Properties predicted by machine learning for real and hypothetical materials (not first-principles results):

ML-r2SCAN run on calcium lanthanum aluminum oxide CaLaAl3O7 in P-62c finished: shear modulus = 59 GPa